Approximate values from a learned model for real and hypothetical materials:

ML-r2SCAN predicts that Cu1 Fe4 Pt3 in C2/m has a log-log slope of magnetic moment versus volume of 0.43. ML-r2SCAN predicts that Ga1 Mn1 Pd2 in F-43m has a log-log slope of magnetic moment versus volume of 0.32. ML-r2SCAN predicts that Cr1 Cu1 S4 Ta1 in Imma has a log-log slope of magnetic moment versus volume of 0.65. ML-r2SCAN predicts that Co2 Ga2 Hf1 Ir2 Ti1 in P-4m2 has a log-log slope of magnetic moment versus volume of 1.15. ML-r2SCAN predicts that La2 Pd3 S4 V1 in P-4m2 has a log-log slope of magnetic moment versus volume of 0.47. ML-r2SCAN+U predicts that ZnCoSnF6 in P-31c has a log-log slope of magnetic moment versus volume of -0.01. ML-r2SCAN gives Fe2Bi3Se in Pm a log-log slope of magnetic moment versus volume of 0.81. ML-r2SCAN predicts that Gd2 Nb1 Si2 Tc1 in P-4m2 has a log-log slope of magnetic moment versus volume of 0.06. ML-r2SCAN gives Ge1 S4 Se4 V4 in F-43m a log-log slope of magnetic moment versus volume of 0.95. ML-r2SCAN gives Ni5 Rh4 Ru1 in P4/mmm a log-log slope of magnetic moment versus volume of 3.06. ML-r2SCAN+U predicts that Ca7 Cu1 F34 Fe6 in C2/m has a log-log slope of magnetic moment versus volume of 0.00.